## a-Nb–Al–Hf–O (11.6 at.% Nb, 11.3 at.% Al, 10.3 at.% Hf and 66.7 at.% O)
ML-r²SCAN with HSE06's shift results
remark: a learned potential made the glass; this method failed a lab check
predicted Tauc gap: 4.38 eV

## a-GeSiAs (atomic ratio Ge:Si:As = 14:64:22)
ML-r²SCAN with HSE06's shift results
remark: a learned potential made the glass; this method failed a lab check
predicted Tauc gap: 1.21 eV

## amorphous Ge10Ga36S54
ML-r²SCAN with HSE06's shift results
remark: a learned potential made the glass; this method failed a lab check
predicted Tauc gap: 1.99 eV

## a-Hf–Ti–Al–O (13.7 at.% Hf, 11.2 at.% Ti, 10.2 at.% Al and 65 at.% O)
ML-r²SCAN with HSE06's shift results
remark: a learned potential made the glass; this method failed a lab check
predicted Tauc gap: 4.29 eV

## amorphous Hf87Zr9Al4 oxide
ML-r²SCAN with HSE06's shift results
remark: a learned potential made the glass; this method failed a lab check
predicted Tauc gap: 5.40 eV

## a-Si–Mg–O–N (27.5 at.% Si, 11.8 at.% Mg, 48.6 at.% O and 12.1 at.% N)
ML-r²SCAN with HSE06's shift results
remark: a learned potential made the glass; this method failed a lab check
predicted Tauc gap: 5.63 eV

## amorphous Ni60Al27Ge13 oxide
ML-r²SCAN with HSE06's shift results
remark: a learned potential made the glass; this method failed a lab check
predicted Tauc gap: 4.22 eV

## a-GeTeS (atomic ratio Ge:Te:S = 35:46:19)
ML-r²SCAN with HSE06's shift results
remark: a learned potential made the glass; this method failed a lab check
predicted Tauc gap: 0.64 eV

## a-Zr–Ta–O (25.4 at.% Zr, 6.8 at.% Ta and 67.8 at.% O)
ML-r²SCAN with HSE06's shift results
remark: a learned potential made the glass; this method failed a lab check
predicted Tauc gap: 4.90 eV

## a-Si–Al–Nb–O–N (17.6 at.% Si, 16 at.% Al, 6.4 at.% Nb, 30 at.% O and 30 at.% N)
ML-r²SCAN with HSE06's shift results
remark: a learned potential made the glass; this method failed a lab check
predicted Tauc gap: 3.55 eV

## amorphous B52Au36Ti12 oxide
ML-r²SCAN with HSE06's shift results
remark: a learned potential made the glass; this method failed a lab check
predicted Tauc gap: 3.76 eV

## amorphous Hf68Si16Sc16 oxide
ML-r²SCAN with HSE06's shift results
remark: a learned potential made the glass; this method failed a lab check
predicted Tauc gap: 5.62 eV

## a-AsTeSe (atomic ratio As:Te:Se = 12:53:35)
ML-r²SCAN with HSE06's shift results
remark: a learned potential made the glass; this method failed a lab check
predicted Tauc gap: 0.71 eV

## amorphous Ni72La22Hf6 oxide
ML-r²SCAN with HSE06's shift results
remark: a learned potential made the glass; this method failed a lab check
predicted Tauc gap: 4.07 eV

## a-Hf–Al–Y–O–N (18.3 at.% Hf, 14.8 at.% Al, 5.9 at.% Y, 47.6 at.% O and 13.4 at.% N)
ML-r²SCAN with HSE06's shift results
remark: a learned potential made the glass; this method failed a lab check
predicted Tauc gap: 4.14 eV

## a-Si–Hf–O (29.3 at.% Si, 4 at.% Hf and 66.7 at.% O)
ML-r²SCAN with HSE06's shift results
remark: a learned potential made the glass; this method failed a lab check
predicted Tauc gap: 6.64 eV

## a-Al–Hf–Mg–La–O (15.2 at.% Al, 11.3 at.% Hf, 6.6 at.% Mg, 5.9 at.% La and 60.9 at.% O)
ML-r²SCAN with HSE06's shift results
remark: a learned potential made the glass; this method failed a lab check
predicted Tauc gap: 5.82 eV

## a-Al–Si–Li–O (18.8 at.% Al, 14 at.% Si, 7.2 at.% Li and 59.9 at.% O)
ML-r²SCAN with HSE06's shift results
remark: a learned potential made the glass; this method failed a lab check
predicted Tauc gap: 6.20 eV

## a-Mg–Al–La–O (19.8 at.% Mg, 15.4 at.% Al, 8.8 at.% La and 56 at.% O)
ML-r²SCAN with HSE06's shift results
remark: a learned potential made the glass; this method failed a lab check
predicted Tauc gap: 5.49 eV

## a-GeSeS (atomic ratio Ge:Se:S = 26:67:7)
ML-r²SCAN with HSE06's shift results
remark: a learned potential made the glass; this method failed a lab check
predicted Tauc gap: 1.79 eV

## a-Ta–Nb–Ti–O (16.5 at.% Ta, 6.8 at.% Nb, 6.2 at.% Ti and 70.5 at.% O)
ML-r²SCAN with HSE06's shift results
remark: a learned potential made the glass; this method failed a lab check
predicted Tauc gap: 4.30 eV

## amorphous Li64Se36
ML-r²SCAN with HSE06's shift results
remark: a learned potential made the glass; this method failed a lab check
predicted Tauc gap: 3.28 eV

## a-ZnSe (atomic ratio Zn:Se = 29:71)
ML-r²SCAN with HSE06's shift results
remark: a learned potential made the glass; this method failed a lab check
predicted Tauc gap: 1.56 eV

## a-Zr–Sr–O (31 at.% Zr, 3.4 at.% Sr and 65.5 at.% O)
ML-r²SCAN with HSE06's shift results
remark: a learned potential made the glass; this method failed a lab check
predicted Tauc gap: 5.14 eV